| compound | space group | case | method | remark | result |
|---|---|---|---|---|---|
| Sc3OsCu2 | P-3m1 | - | ML-r²SCAN | - | unscreened plasma frequency 4.2 eV |
| W2IrB2 | Immm, #71 | (011) surface | ML-RPBE | - | DFT (RPBE) adsorption energy for O* -1.1 eV |
| HgMg4BeTe6 | P-421m, #113 | (100) surface | ML-r2SCAN+rVV10 | - | specific surface energy 0.4 J m⁻² |
| TiPdPt4 | Cmmm, #65 | (111) surface | ML-r²SCAN | - | work function Φ 4.8 eV |
| GaSiAs3 | Pnma, #62 | - | ML-HSE06 | - | predicted band gap 0.2 eV |
| amorphous Zn0.74W0.14In0.12Ox | - | - | ML-r2SCAN+rVV10 | a learned potential made the glass | mass density 6.2 g cm⁻³ |
| LiBaI3 | P21/c, #14 | - | ML-r2SCAN+rVV10 | - | shear modulus 8 GPa |
| BaSnO3–Ba0.5Pb0.5SnO3 heterointerface grown on LaScO3(001) | - | - | an ML model of a dielectric-dependent hybrid + spin-orbit coupling | this method failed a lab check | conduction band offset of the second layer with respect to the first layer 0.2 eV |
| KAg2TaSe4 | Ama2, #40 | - | ML-r2SCAN and r2SCAN+rVV10 | - | static k value 8 |
| Co–Al–Si–B glass (78 at.% Co, 3 at.% Al, 6 at.% Si and 13 at.% B) | - | - | ML-r²SCAN | a learned potential made the glass | energy of formation ΔEf 0.0 eV per atom |
| cubic TiN(100) contact on stannite-type Cu2CdSnTe4(001) | - | - | ML-r2SCAN+rVV10 with HSE06 band edges | this method failed a lab check | Schottky barrier Φn 0.0 eV |
| Hf(0001)–1L-antimonene interface | - | - | ML-r2SCAN+rVV10 with HSE06 band edges | this method failed a lab check | Schottky barrier Φn 0.8 eV |